Estimates from a network trained on simulations for known or invented materials (not simulated directly):

When Si₈H₈BrN₃S (space group P1̄, No. 2) is calculated with ML-r2SCAN+rVV10 shifted to the HSE06 gap, the refractive index at 589 nm is 2.19. When BaBiRuO₆ (space group P312, No. 149) is calculated with ML-r2SCAN shifted to the HSE06 gap, the refractive index at 589 nm is 2.64. We ran ML-r2SCAN shifted to the HSE06 gap with spin–orbit coupling on BiSnF5 (space group P1) and found that its refractive index at 589 nm is 1.89. When K₄ScFe₃Ni₄Br₂₄ (space group P3̄1c, No. 163) is calculated with ML-r2SCAN+rVV10 shifted to the HSE06 gap, the refractive index at 589 nm is 2.14. We ran ML-r2SCAN+rVV10 shifted to the HSE06 gap on Ba3AgPaS6 (space group R-3c) and found that its refractive index at 589 nm is 2.50. We ran ML-r2SCAN+U shifted to the HSE06 gap on MgTi₂Mn₂O₈ (space group P3₁12, No. 151) and found that its refractive index at 589 nm is 2.45. When Gd₂FeRhO₆ (space group P2₁/c, No. 14) is calculated with ML-r2SCAN shifted to the HSE06 gap, the refractive index at 589 nm is 2.61. When Ra₂SrSe₃ (space group P3̄m1, No. 164) is calculated with ML-r2SCAN+rVV10 shifted to the HSE06 gap, the refractive index at 589 nm is 2.29. We ran ML-r2SCAN+U shifted to the HSE06 gap on MgAl₄V₃B₄O₁₆ (space group P2₁/m, No. 11) and found that its refractive index at 589 nm is 1.78. We ran ML-r2SCAN shifted to the HSE06 gap on Bi(TeO4)I (space group Pnma) and found that its refractive index at 589 nm is 2.42. We ran ML-r2SCAN shifted to the HSE06 gap on LiGa₂TaO₆ (space group R3, No. 146) and found that its refractive index at 589 nm is 2.04. We ran ML-r2SCAN shifted to the HSE06 gap on SrRb2HfS4 (space group P21) and found that its refractive index at 589 nm is 2.05. We ran ML-r2SCAN+U shifted to the HSE06 gap on RbUTl2C3N3 (space group R3) and found that its refractive index at 589 nm is 2.40. We ran ML-r2SCAN+U shifted to the HSE06 gap on Mg₃Co₂O₇ (space group Cmc2₁, No. 36) and found that its refractive index at 589 nm is 3.81. We ran ML-r2SCAN+rVV10 shifted to the HSE06 gap on Rb₂BeI₄ (space group I4̄2m, No. 121) and found that its refractive index at 589 nm is 1.88. When Ag₃Bi₃HfTe₈ (space group C2/m, No. 12) is calculated with ML-r2SCAN+rVV10 shifted to the HSE06 gap, the refractive index at 589 nm is 5.64. We ran ML-r2SCAN+rVV10 shifted to the HSE06 gap on Se13H3BBr6F2N2S (space group P-1) and found that its refractive index at 589 nm is 2.80. We ran ML-r2SCAN shifted to the HSE06 gap on Cd₃₅InTe₂₈S₈ (space group Pc, No. 7) and found that its refractive index at 589 nm is 2.78. When Ba2Co3Te3O16 (space group P63mc) is calculated with ML-r2SCAN+U shifted to the HSE06 gap, the refractive index at 589 nm is 2.26. When HgAlCl₄ (space group P1̄, No. 2) is calculated with ML-r2SCAN+rVV10 shifted to the HSE06 gap, the refractive index at 589 nm is 1.90. When BaDyCuSe₃ (space group Cmcm, No. 63) is calculated with ML-r2SCAN+rVV10 shifted to the HSE06 gap, the refractive index at 589 nm is 2.77. When Cs₃CaBr₅ (space group P4₁, No. 76) is calculated with ML-r2SCAN shifted to the HSE06 gap with spin–orbit coupling, the refractive index at 589 nm is 1.72. When KAgCO3 (space group P-62m) is calculated with ML-r2SCAN shifted to the HSE06 gap, the refractive index at 589 nm is 1.74. When GeN₂Br₂ (space group C2/m, No. 12) is calculated with ML-r2SCAN+rVV10 shifted to the HSE06 gap, the refractive index at 589 nm is 2.16. We ran ML-r2SCAN+U shifted to the HSE06 gap on Sr₄Sn₃MoO₁₂ (space group I4/mmm, No. 139) and found that its refractive index at 589 nm is 2.05. We ran ML-r2SCAN+rVV10 shifted to the HSE06 gap on ordered Al₀.₅In₀.₅Te (space group P1̄, No. 2) and found that its refractive index at 589 nm is 3.89. We ran ML-r2SCAN shifted to the HSE06 gap on SrZnPdF₆ (space group P312, No. 149) and found that its refractive index at 589 nm is 1.52. When Cs2Mn2HgI7Br2 (space group P-4) is calculated with ML-r2SCAN+rVV10 shifted to the HSE06 gap, the refractive index at 589 nm is 2.20. When BiP₃O₉ (space group C222₁, No. 20) is calculated with ML-r2SCAN shifted to the HSE06 gap, the refractive index at 589 nm is 1.74. When eulytite (Bi₄Si₃O₁₂) is calculated with ML-r2SCAN shifted to the HSE06 gap, the refractive index at 589 nm is 1.99. We ran ML-r2SCAN shifted to the HSE06 gap on Bi₃Ba₂Nb₃O₁₄ (space group R3̄m, No. 166) and found that its refractive index at 589 nm is 2.49. When SrTiF₆ (space group I4/m, No. 87) is calculated with ML-r2SCAN shifted to the HSE06 gap, the refractive index at 589 nm is 1.50.